| formula | space group | system | theory | remark | defect formation enthalpy with the Fermi energy at midgap [eV] |
|---|---|---|---|---|---|
| orthorhombic Nb2Pd3Se8 | Pbam, #55 | chlorine substituting for selenium, in the growth regime where the defect forms most readily | ML-r²SCAN with HSE06 band edges | further charges may be stable | 0.4 |
| tetragonal Mg2PCl | I41/amd, #141 | phosphorus vacancy defect, in the growth regime where the defect forms most readily | ML-r²SCAN with HSE06 band edges | further charges may be stable | 1.1 |
| rhombohedral Na3Ho7Pb2S14 | R-3m, #166 | interstitial sulfur, in the growth regime where the defect forms most readily | ML-r²SCAN with HSE06 band edges | further charges may be stable | 1.0 |
| monoclinic Cd2TeSe | Cm, #8 | selenium-on-tellurium antisite, in the growth regime where the defect forms most readily | ML-r²SCAN+rVV10 with HSE06 band edges | further charges may be stable | 0.0 |